Neural-network predictions for possibly hypothetical materials

Task: estimate the ML-r2SCAN + SOC result for C22H34Ga2N2 [P-1].
Answer: spin-splitting parameter α of the conduction band 0.0000 eV Å

Q: What does ML-r2SCAN + SOC give for CuP2F8 [C2/m]?
A: The spin-splitting parameter α of the conduction band is 0.0000 eV Å.

Task: estimate the ML-r2SCAN + SOC result for Li2VO2F3 [Pnma].
Answer: spin-splitting parameter α of the conduction band 0.0000 eV Å

Q: What does ML-r2SCAN + SOC give for La3YBe4Te2Se8 [P1]?
A: The spin-splitting parameter α of the conduction band is 0.0800 eV Å.

Task: estimate the ML-r2SCAN + SOC result for Mg3Ca2Si2N6 [C2/c].
Answer: spin-splitting parameter α of the conduction band 0.0000 eV Å

Q: What does ML-r2SCAN + SOC give for Li3B7O12 [P-1]?
A: The spin-splitting parameter α of the conduction band is 0.0000 eV Å.

Task: estimate the ML-r2SCAN + SOC result for La2VGeAt4 [Cmce].
Answer: spin-splitting parameter α of the conduction band 0.0000 eV Å

Q: What does ML-r2SCAN + SOC give for Ca2WO5 [Pnma]?
A: The spin-splitting parameter α of the conduction band is 0.0000 eV Å.

Q: What does ML-r2SCAN + SOC give for B15H8BrSeS2 [P-1]?
A: The spin-splitting parameter α of the conduction band is 0.0000 eV Å.

Task: estimate the ML-r2SCAN + SOC result for BaAlSe2F [P4/mmm].
Answer: spin-splitting parameter α of the conduction band 0.0000 eV Å

Q: What does ML-r2SCAN + SOC give for Cs3K2LiAs3F15 [C2/c]?
A: The spin-splitting parameter α of the conduction band is 0.0000 eV Å.

Q: What does ML-r2SCAN + SOC give for MgWMoN4H2 [Pmc21]?
A: The spin-splitting parameter α of the conduction band is 0.2590 eV Å.